Q: What does ML-r2SCAN give for NdAgOTe [P4/nmm]?
A: The m$_h$ is 0.51 mₑ.

Task: estimate the ML-r2SCAN result for a VNi$_{14}$Si(010) slab [Cm].
Answer: γ$_{surf}$ 2.48 J/m²

Q: What does ML-r2SCAN give for Li$_5$Ag$_5$Te$_2$Se$_3$ [P4/nmm]?
A: The m$_h$ is 0.50 mₑ.

Q: What does ML-r2SCAN give for Ca$_5$Y$_4$Mg$_3$In$_6$Ge$_9$ [I-4m2]?
A: The Drude plasma energy ħΩ_p is 2.33 eV.

Task: estimate the ML-r2SCAN result for Pd in dilute solid solution in titanium [P6$_3$/mmc].
Answer: heat of solution ΔH$_{sol}$ from the pure element -0.73 eV

Task: estimate the ML-r²SCAN+U result for HgZnO2 [R-3m].
Answer: elastic shear modulus 22.8 GPa

Task: estimate the ML-r²SCAN with HSE06 band edges result for RhTe2 on H-terminated diamond(001) (remark: this method failed a lab check).
Answer: Schottky barrier height for electrons 4.91 eV

Q: What does ML-r²SCAN+rVV10 give for Bi$_3$H$_8$C$_8$S$_{10}$ [P2$_1$/c]?
A: The elastic shear modulus is 10.7 GPa.

Q: What does ML-HSE06 + SOC give for the Al$_{0.3125}$Ga$_{0.6875}$N/In$_{0.25}$Al$_{0.75}$N interface grown on AlN(10−10) (remark: this method failed a lab check)?
A: The conduction band step from Al$_{0.3125}$Ga$_{0.6875}$N to In$_{0.25}$Al$_{0.75}$N is -0.39 eV.

Q: What does ML-HSEsol give for LiZnAlSb$_2$ [P-4m2]?
A: The static ε$_r$ is 15.8.

Q: What does ML-r²SCAN+rVV10 give for a neutral Ge vacancy in GeAs4S8 [F-43m] (Ge-rich)?
A: The energy of formation is 2.06 eV.

Q: What does ML-r²SCAN+rVV10 give for Sr$_3$InN [Pm-3m]?
A: The formation energy per atom is -0.61 eV per atom.